Properties predicted by machine learning for possibly hypothetical materials (not first-principles results).

Calculations on Gd1 O12 Sc4 Tl3 [R32] with ML-r²SCAN yield an estimated E_gap of 1.92 eV. Calculations on BaY63 [Fm-3m] with ML-r²SCAN yield an estimated E_gap of 0.00 eV. With ML-r²SCAN, we obtain for Cu1 Nb1 S2 Se2 Tl1 [R-3m] an estimated E_gap of 0.00 eV. Calculations on intermetallic Ho2PdAl8 [P4/mmm] with ML-r²SCAN (remark: 4f levels left out) yield an estimated E_gap of 0.00 eV. Calculations on Cs1 In1 S1 Sb1 [P1] with ML-r2SCAN+rVV10 yield an estimated E_gap of 1.34 eV. Calculations on Ba3 Ge2 Sr5 Te20 [P-1] with ML-r2SCAN+rVV10 yield an estimated E_gap of 0.63 eV. With ML-r²SCAN, we obtain for intermetallic TiMn56Ni2Au7 [P4/mmm] an estimated E_gap of 0.00 eV. Calculations on rubidium lead cadmium chloride (Rb4PbCd3Cl12) [Im-3m] with ML-r2SCAN+rVV10 yield an estimated E_gap of 2.97 eV. Calculations on calcium tungsten arsenide (CaW2As5) [P2_1] with ML-r2SCAN+rVV10 yield an estimated E_gap of 0.00 eV. Calculations on lithium ruthenium niobium oxide (Li2RuNbO6) [P2/c] with ML-r²SCAN yield an estimated E_gap of 1.18 eV. With ML-r²SCAN, we obtain for Co3 Ge4 Pt3 Ti4 [Fd-3m] an estimated E_gap of 0.00 eV. With ML-r²SCAN, we obtain for B2 Ge2 S8 Sr1 [Pnma] an estimated E_gap of 2.67 eV. Calculations on intermetallic MnCo5Ga2 [R-3m] with ML-r²SCAN yield an estimated E_gap of 0.00 eV. Calculations on intermetallic MgTaOsRh [P4mm] with ML-r²SCAN yield an estimated E_gap of 0.00 eV. With ML-r²SCAN, we obtain for manganese nickel antimonide (MnNi6Sb) [P4/mmm] an estimated E_gap of 0.00 eV. With ML-r²SCAN, we obtain for lutetium magnesium antimonide (Lu6Mg5Sb) [Cmmm] an estimated E_gap of 0.00 eV.